# Machine-learning estimates (not first-principles results)

1. K2LiFeO3 (space group Cmme): ML-r2SCAN+U, with HSE06's ε∞ static dielectric constant 9.7
2. YPt5Sn2 (123) (space group Immm): ML-r²SCAN surface energy 1.10 J/m²
3. CaZnBr4 (101) (space group I41/a): ML-r²SCAN surface energy 0.19 J/m²
4. amorphous Ge42Si15Se35Te8: ML-r2SCAN+D3 (remark: a learned potential made the glass) energy of formation (E_form) -0.06 eV/atom